Estimated by a model fitted to DFT

With surrogate r²SCAN+rVV10, we obtain for tetragonal ScVO4(101) deposited on cubic CdTe(110) a separation work of 0.4 J/m². Calculations on cubic YIr2(111) deposited on trigonal BaMg2Sb2(0001) with surrogate r²SCAN+rVV10 (remark: this method failed a lab check: work of separation) yield a separation work of 2.5 J/m². Calculations on tetragonal CuAu(001) deposited on cubic Li(100) with surrogate r²SCAN+rVV10 yield a separation work of 2.4 J/m². With surrogate r²SCAN+rVV10, we obtain for cubic Ni(111) deposited on cubic SiC2N4(100) (remark: this method failed a lab check: work of separation) a separation work of 1 J/m².